# Estimates from a network trained on simulations for known or invented materials

At the ML-r2SCAN, quasi-harmonic to first order level, LaPdCoNi (F-43m) shows a r2SCAN-calculated average linear thermal expansivity at T = 300 K of 18.0 ppm/°C.

At the ML-r2SCAN+rVV10 level, Bi2SiTb6Te3 (C2/m, monoclinic) shows a bare plasma frequency ωpl of 3.54 eV.

According to ML-r2SCAN, amorphous Ti–Sb–Se (27 at.% Ti, 12 at.% Sb and 61 at.% Se) (remark: a learned potential made the glass) has a static dielectric constant ε0 of 25.3.

At the ML-r2SCAN+rVV10 level, the (0001) NaS2Sc surface (R-3m, rhombohedral) shows a surface energy per unit area of 0.75 J/m^2.

At the ML-r2SCAN with hybrid band edges level, a Si3Ge channel with an amorphous B0.8Y0.2O1.5 dielectric (remark: a learned potential made the glass; this method failed a lab check) shows a band offset CBM(insulator) − CBM(semiconductor) of 3.15 eV.

According to ML-r2SCAN+rVV10, erbium oxyselenide (0001) (P-3m1)/alumina (01-12) (R-3c), fit 2 (remark: this method failed a lab check) has an interface separation energy of 1.79 J/m^2.

At the ML-r2SCAN+U level, Cs2MgO4Ti (Cmc2_1, orthorhombic) shows a conduction-band effective mass of 1.24 mₑ.

At the ML-r2SCAN level, amorphous SiO2/HfO2 with an oxide layer of 50% Gd and 50% Ta (remark: a learned potential made the glass; this method failed a lab check; the HfO2 is largely crystalline) shows a threshold voltage shift ΔVth of -0.209 V.